Approximate values: calculated results with some random noise added.

For reference, the approximate hybrid DFT (HSE06) segregation energy (from the interior of GaAs) for tin sitting on aluminum or gallium sites where the Al0.5Ga0.5As layer meets the underlying GaAs(001) (1.56×10¹⁴ atoms/cm²) is -0.1 eV.
Note that the approximate r²SCAN+rVV10 with HSE06 band edges hole barrier from the lower sheet into the upper for Ca(OH)2 on GeSe (remark: this method failed a lab check: barrier for holes) is about 1.0 eV.
The table lists the approximate DFT (r2SCAN) transition level above valence band (0/-1) for a nitrogen-for-oxygen substitution (N(O)) in α-Al2O3 as 1.97 eV.
Here the activation energy of diffusion for vacancy-mediated zirconium diffusion on the platinum sublattice in Pt is given by approximate DFT (r2SCAN) as about 2.39 eV.
At the approximate hybrid DFT (HSE06) level, the transition level above valence band (+1/0) for a defect pair of a fluorine-for-oxygen substitution and a lanthanum-for-zirconium substitution (F(O)–La(Zr)) in HfZrO4 (No. 7, ordered alloy phase) is 0.57 eV.
The transition level above valence band (-2/-4) obtained with approximate DFT (r2SCAN) for C on Si's site next to C on Si's site in β-Si3N4 (P63/m) (remark: C_Si–C_Si(-4) may not be converged) is 3.8 eV.
Approximate DFT (r2SCAN) activation energy of diffusion for vacancy-mediated magnesium diffusion on the silver sublattice in Ag: 1.55 eV.
The approximate DFT (r2SCAN) result for the activation energy of diffusion of vacancy-mediated silicon diffusion on the titanium sublattice in Ti (No. 194, hcp) is about 3.14 eV.
For the migration barrier (within the (0 0 1) plane) of P(i) migration in YOF (No. 166, rhombohedral, charge state +5) (remark: r2SCAN's barrier changed by -0.77 eV from the smaller supercell to the larger, so it may not be converged in the cell's size; In r2SCAN another form that isn't compact lies up to 0.1 eV below the one that the barrier counts from; In r2SCAN the search met a form with two or more host atoms on other elements' sites, 4.0 eV under the path's top; The r2SCAN search in 96 sites also met a path whose top is at only about 1.8 eV; The lowest form's or the saddle's largest moves, in the smaller cell and then in HSE06, add up to over 0.8 Å, so HSE06's value is less sure), approximate hybrid DFT (HSE06) yields about 2.00 eV.
